Machine-learning estimates, not calculations

bixbyite scandium(III) oxide (space group #206), interstitial beryllium diffusion, charge state +2 by surrogate HSE06 hybrid DFT → migration barrier 1.84 eV
HfO2 (space group Pca21), Nb on Hf's site next to Si on Hf's site by ML-estimated HSE06 hybrid DFT → binding energy (positive if they attract) (Nb_Hf(-1) + Si_Hf(-2) → Nb_Hf–Si_Hf(-3)) -0.12 eV
ZnTe (space group F-43m), La on Zn's site next to interstitial Li by estimated HSE06 hybrid DFT (remark: shallow levels aren't counted) → transition level above valence band (+2/0) 2.15 eV
alpha-quartz SiO2 (space group P3221), Al on Si's site next to Lu on Si's site by ML-estimated HSE06 hybrid DFT → binding energy (positive if they attract) (Al_Si(0) + Lu_Si(0) → Al_Si–Lu_Si(0)) 1 eV
rock-salt magnesium monoxide, magnesium divacancy by estimated HSE06 hybrid DFT (remark: shallow levels aren't counted) → transition level above valence band (-2/-3) 2.05 eV
diamond (carbon), nitrogen on a lattice site neighboring an interstitial cobalt atom by surrogate HSE06 hybrid DFT → binding energy (positive if they attract) (N_C(-1) + Co_i(0) → N_C–Co_i(-1)) 2.36 eV
wurtzite GaN (space group P63mc), Cd on Ga's site next to La on Ga's site by estimated HSE06 hybrid DFT → binding energy (positive if they attract) (Cd_Ga(0) + La_Ga(+1) → Cd_Ga–La_Ga(+1)) 0.25 eV
4H-carborundum, beryllium at the silicon position neighboring iron at the silicon position by ML-HSE06 hybrid DFT → binding energy (positive if they attract) (Be_Si(-2) + Fe_Si(0) → Be_Si–Fe_Si(-2)) 0.29 eV
cuprite dicopper oxide (space group #224), interstitial bromine diffusion, charge state +1 by ML-r2SCAN meta-GGA → migration barrier 0.46 eV
indium gallium zinc oxide (InGaZnO<sub>4</sub>) (space group #10), beryllium at the zinc position neighboring niobium at the indium position, an ordered alloy by ML-predicted HSE06 hybrid DFT → binding energy (positive if they attract) (Fermi level at mid-gap) 0.12 eV
zinc-blende ZnSe (space group #216), arsenic at the zinc position neighboring a vacancy on the selenium sublattice by ML-HSE06 hybrid DFT → binding energy (positive if they attract) (As_Zn(+1) + v_Se(+2) → As_Zn–v_Se(+3)) -0.51 eV
In2O3 (space group Ia-3), Ta migration by the vacancy mechanism, bixbyite, on In's site, paired with a vacancy of In, charge -1 by ML-predicted r2SCAN meta-GGA → migration barrier 3.18 eV